Surrogate-model predictions for known or invented materials:

With an ML model of a learned potential, we obtain for amorphous Sb83Y17 oxynitride with 22% N a ρ of 5.1 g/cm^3.